Surrogate-model predictions

* orthorhombic CaCl<sub>2</sub> (110)/β-Mg<sub>2</sub>Si (110) interface: surrogate r²SCAN+rVV10 work per unit area to separate the interface into two free surfaces 0.51 J m⁻²
* Pnma SrZnO2(100) on R-3m RbTmO2(0001): surrogate r²SCAN+rVV10 work per unit area to separate the interface into two free surfaces 1.03 J m⁻²
* trigonal HfS<sub>2</sub> (0001)/perovskite NdGaO<sub>3</sub> (110) interface: surrogate r²SCAN+rVV10 work per unit area to separate the interface into two free surfaces 0.45 J m⁻²
* orthorhombic Co<sub>2</sub>Si (100)/cubic LaCd (100) interface: surrogate r²SCAN+rVV10 work per unit area to separate the interface into two free surfaces 3.95 J m⁻²
* cubic Nb<sub>3</sub>Al<sub>2</sub>C (100)/rhombohedral BaTiF<sub>6</sub> (10-10) interface: surrogate r²SCAN+rVV10 (remark: this method failed a lab check: work of separation) work per unit area to separate the interface into two free surfaces 1.02 J m⁻²
* cubic PtAl(100)/tetragonal K2PtCl4(001) interface: surrogate r²SCAN+rVV10 (remark: this method failed a lab check: work of separation) work per unit area to separate the interface into two free surfaces 0.35 J m⁻²
* antiperovskite Ti<sub>3</sub>AlC (100)/orthorhombic SrSnO<sub>3</sub> (010) interface: surrogate r²SCAN+rVV10 (remark: this method failed a lab check: work of separation) work per unit area to separate the interface into two free surfaces 3.49 J m⁻²
* R-3m NaLuS2(0001) on F-43m BAs(111)A: surrogate r²SCAN+rVV10 work per unit area to separate the interface into two free surfaces 0.31 J m⁻²
* orthorhombic Cu<sub>2</sub>GeTe<sub>3</sub> (121)/tetragonal Mo<sub>5</sub>Ge<sub>3</sub> (101) interface: surrogate r²SCAN+rVV10 work per unit area to separate the interface into two free surfaces 2.46 J m⁻²
* P4/mmm CuAu(101) on P6/mmm YGa2(0001): surrogate r²SCAN+rVV10 work per unit area to separate the interface into two free surfaces 2.87 J m⁻²
* Fm-3m Co(100) on P4/nmm ZrSiS(001): surrogate r²SCAN+rVV10 work per unit area to separate the interface into two free surfaces 2.34 J m⁻²
* P-3m1 SrZn2P2(0001) on P63/mmc WS2(0001): surrogate r²SCAN+rVV10 work per unit area to separate the interface into two free surfaces 0.36 J m⁻²
* hexagonal Co (0001)/tetragonal Ni<sub>2</sub>B (101) interface: surrogate r²SCAN+rVV10 work per unit area to separate the interface into two free surfaces 4.19 J m⁻²
* delafossite PtCoO<sub>2</sub> (0001)/cubic Cu<sub>3</sub>TaSe<sub>4</sub> (110) interface: surrogate r²SCAN+rVV10 (remark: this method failed a lab check: work of separation) work per unit area to separate the interface into two free surfaces 2.12 J m⁻²
* TiAl(101) on W2C(111) (ζ-Fe2N structure): surrogate r²SCAN+rVV10 (remark: this method has passed no lab check, and failed one on pairs that react) reversible work per unit area to separate the interface into two free surfaces 3.81 J m⁻²
* D03 LaMg<sub>3</sub> (110)/cubic NaBr (110) interface: surrogate r²SCAN+rVV10 (remark: this method failed a lab check: work of separation) work per unit area to separate the interface into two free surfaces 0.4 J m⁻²
* tetragonal FePt (001)/Pu2C3-type Y<sub>2</sub>C<sub>3</sub> (100) interface: surrogate r²SCAN+rVV10 work per unit area to separate the interface into two free surfaces 2.69 J m⁻²
* fcc Rh (110)/cubic ScB<sub>12</sub> (110) interface: surrogate r²SCAN+rVV10 work per unit area to separate the interface into two free surfaces 5.12 J m⁻²
* hexagonal TaSi<sub>2</sub> (10-11)/orthorhombic ZrTe<sub>5</sub> (010) interface: surrogate r²SCAN+rVV10 work per unit area to separate the interface into two free surfaces 1.02 J m⁻²
* cubic YZn (100)/δ-Ni<sub>2</sub>Si (100) interface: surrogate r²SCAN+rVV10 work per unit area to separate the interface into two free surfaces 4.01 J m⁻²
* fluorite-type PtIn<sub>2</sub> (111)/cubic ZrRu (111) interface: surrogate r²SCAN+rVV10 work per unit area to separate the interface into two free surfaces 4.15 J m⁻²
* Zr(0001) on ZnAl2O4(001) (spinel structure): surrogate r²SCAN+rVV10 (remark: this method failed a lab check: a work of adhesion's change between two substrates) reversible work per unit area to separate the interface into two free surfaces 2.02 J m⁻²
* hexagonal Zr<sub>5</sub>Ge<sub>3</sub> (0001)/hexagonal WS<sub>2</sub> (0001) interface: surrogate r²SCAN+rVV10 (remark: this method failed a lab check: work of separation) work per unit area to separate the interface into two free surfaces 1.25 J m⁻²
* cubic Sc<sub>3</sub>InN (100)/cubic LaMg<sub>2</sub> (100) interface: surrogate r²SCAN+rVV10 work per unit area to separate the interface into two free surfaces 1.92 J m⁻²
* orthorhombic Pt<sub>2</sub>Ge<sub>3</sub> (001)/hexagonal Ho (10-10) interface: surrogate r²SCAN+rVV10 work per unit area to separate the interface into two free surfaces 3.41 J m⁻²
* Pm-3m Mg3NF3(100) on P-3m1 Ag2BaS2(10-11): surrogate r²SCAN+rVV10 work per unit area to separate the interface into two free surfaces 0.85 J m⁻²
* rhombohedral Ti<sub>2</sub>O<sub>3</sub> (11-20)/tetragonal TaMoN (001) interface: surrogate r²SCAN+rVV10 work per unit area to separate the interface into two free surfaces 2.07 J m⁻²
* WC-type MoP (10-11)/orthorhombic SnS (100) interface: surrogate r²SCAN+rVV10 (remark: this method failed a lab check: work of separation) work per unit area to separate the interface into two free surfaces 1.46 J m⁻²
* α-W (110)/rhombohedral Pd<sub>20</sub>Te<sub>7</sub> (11-20) interface: surrogate r²SCAN+rVV10 work per unit area to separate the interface into two free surfaces 4.09 J m⁻²
* Fm-3m HoTe(100) on Pnma AlO2H(100): surrogate r²SCAN+rVV10 (remark: this method failed a lab check: work of separation) work per unit area to separate the interface into two free surfaces 0.69 J m⁻²
* V(110) on MgWO4(010) (wolframite structure): surrogate r²SCAN+rVV10 (remark: this method failed a lab check: a work of adhesion's change between two substrates) reversible work per unit area to separate the interface into two free surfaces 2.44 J m⁻²
* hexagonal YGa<sub>2</sub> (0001)/cubic TiN (100) interface: surrogate r²SCAN+rVV10 work per unit area to separate the interface into two free surfaces 1.64 J m⁻²